Room-temperature ML-estimated Debye temperature θ_D of Pt0.24Nb0.76 [#229]: 282 kelvins

Exercise 4. Use the fact that the ML-estimated Debye temperature of Ir0.1Rh0.9 is 490 K.